Calculated results with some random noise added

Formula; Space group; Case; Functional; Remark; Result
crystalline InGaZnO4, with Ga and Zn ordered in rows; -; single Al atom replacing Zn paired with the V_Zn defect at nearest-neighbour distance; approximate HSE06; "the host may rearrange around Al_Zn–v_Zn(+2); a lower state of Al_Zn–v_Zn(+2) may be missing"; position of the +2/-1 level above the VBM 1.24 eV
alpha-Al2O3; -; vacancy on the oxygen site; approximate HSE06; -; transition level above valence band (0/-2) 8.28 eV
bixbyite Y2O3; -; calcium in place of one yttrium atom next to substitutional hafnium on the yttrium sublattice; approximate HSE06; at or just beyond a band edge in HSE06; -1/-2 charge-state transition energy above the VBM 5.55 eV
zinc-blende GaP; -; Zn_Ga-Zn_Ga pair; approximate HSE06; -; transition level above valence band (0/-1) 0.19 eV
rutile GeO2; P42/mnm; Sb on Ge's site next to a vacancy of Ge; approximate HSE06; "the host may rearrange around Sb_Ge–v_Ge(+3); a lower state of Sb_Ge–v_Ge(+3) may be missing; the host may rearrange around Sb_Ge–v_Ge(+1)"; ε(+3/+1) − E_V 0.11 eV
wurtzite GaN; -; complex of a V_Ga vacancy and a F_i interstitial; approximate HSE06; "v_Ga–F_i(-4) may not be converged; v_Ga–F_i can rearrange into a lower defect"; (-2/-4) level measured from the valence band maximum 3.73 eV
Hf0.5Zr0.5O2 in hafnia's polar orthorhombic form, with Hf and Zr in alternate (001) planes; -; one Ga atom in place of a host Hf atom in the first coordination shell of a single Ti atom replacing Hf; approximate HSE06; -; ε(-1/-2) referenced to the valence band edge 3.3 eV
zinc-blende ZnS; F-43m; Na at a Zn site paired with substitutional Na on the Zn sublattice; approximate HSE06; -; (0/-2) level measured from the valence band maximum 1.53 eV
wurtzite BeO; P63mc; complex of a H atom at an interstitial site and a H interstitial; approximate HSE06; -; E(0/-2) − E_VBM 6.96 eV
monoclinic ZrO2; P21/c; nearest-neighbour configuration of Sr substituting for Zr and C occupying one O site; approximate HSE06; -; +2/0 thermodynamic level (from VBM) 3.81 eV
wurtzite AlN; -; complex of the V_N defect and a single Sc atom replacing Al at nearest-neighbour separation; approximate HSE06; -; ε(+1/0) above the valence band maximum 3.65 eV
monoclinic HfO2; P21/c; Ba substituting for Hf next to a single La atom replacing Hf; approximate HSE06; "the host may rearrange around Ba_Hf–La_Hf(0); the host may rearrange around Ba_Hf–La_Hf(-1)"; location of ε(0/-1) above the valence band edge 0.78 eV
cubic ZnSe; -; Al_Zn substitution next to the Se vacancy; approximate HSE06; the host may rearrange around Al_Zn–v_Se(-1); location of ε(+1/-1) above the valence band edge 2.06 eV
bixbyite Sc2O3; -; 1NN complex of one N atom in place of a host O atom with the Zr_Sc substitutional defect; approximate HSE06; -; transition level above valence band (+1/0) 1.62 eV
4H-SiC; -; substitutional O on the C site and a vacant Si site on neighbouring sites; approximate HSE06; -; -1/-2 ionization level above the VBM 2.14 eV
β-Ga2O3; -; vacancy on the Ga sublattice immediately neighbouring an interstitial H atom; approximate HSE06; "v_Ga–H_i(+2) can rearrange into a lower defect; the host may rearrange around v_Ga–H_i(+2); the host may rearrange around v_Ga–H_i(+1); v_Ga–H_i can rearrange into a lower defect"; transition level above valence band (+2/+1) 0.67 eV
cuprite Cu2O; -; N on the O sublattice with substitutional Na on the Cu site as its nearest neighbour; approximate HSE06; -; 0/-1 ionization level above the VBM 1.11 eV
β-Si3N4; P63/m; carbon atom occupying a nitrogen site; approximate HSE06; -; +1/0 level, VBM-referenced 0.63 eV
cubic CdTe; -; single P atom replacing Te with Cl substituting for Te as its nearest neighbour; approximate HSE06; the host may rearrange around Cl_Te–P_Te(+2); +2/0 level relative to the VBM 0.18 eV
CaF2; Fm-3m; V_Ca-F_i complex; approximate HSE06; "the host may rearrange around v_Ca–F_i(+2); the host may rearrange around v_Ca–F_i(+1)"; +2/+1 ionization level above the VBM -0.02 eV
2H-MoS2; -; W on Mo's site next to a vacancy of Mo; approximate HSE06; W_Mo–v_Mo(-3) may not be converged; ε(-2/-3) − E_V 1.54 eV
h-BN; P63/mmc; N_B substitution; approximate HSE06; -; thermodynamic charge transition level (+1/0) from the valence band 1.98 eV
C; Fd-3m; Si at a site normally held by C in the first coordination shell of Sn on the C sublattice; approximate HSE06; -; +2/+1 level relative to the VBM 1.34 eV
hafnon, HfSiO4; -; nearest-neighbor pair of nitrogen substituting for oxygen and lanthanum substituting for hafnium; approximate HSE06; "La_Hf–N_O(+1) has rearranged away from the named sites; the host may rearrange around La_Hf–N_O(+1)"; ε(+1/0) referenced to the valence band edge 1.56 eV